Source of all values: a machine-learned model estimating the named method's output, not calculations or measurements. Some random noise has been added.

In this work, the binding energy of the complex (neutral pair from neutral constituents, > 0 is attractive) for the S interstitial next to a vanadium atom occupying a La lattice site in rhombohedral AlLaO₃ (No. 167) at the ML-predicted HSE level is 7.1 eV.
Entry for Y on Al's site next to interstitial Ti in theta-Al2O3 (C2/m): ML-predicted HSE association energy (neutral defects, > 0 is attractive) = 1.0 eV.
The predicted complex binding energy (> 0 is attractive) for neutral pair from neutral constituents for the yttrium-yttrium pair (YZn–YZn) in zinc telluride, using ML-predicted HSE, is about 0.4 eV.
Based on ML-predicted HSE, the association energy (neutral pair from neutral constituents, energy released on pairing) for a Zr–Ag defect pair (Zr$_{\mathrm{W}}$–Ag$_{\mathrm{W}}$) in 2H-WSe$_2$ (P6$_3$/mmc) is estimated at 0.67 eV.
Going by ML-predicted HSE, the binding energy (positive if they attract) (between neutral defects) for P on Si's site next to interstitial Fe in α-quartz SiO2 (P3221) should be 0.8 eV.
This section concerns Cu on Ce's site next to Y on Ce's site in fluorite CeO2, whose binding energy for neutral pair from neutral constituents (> 0 is attractive) in ML-predicted HSE is 0.33 eV.
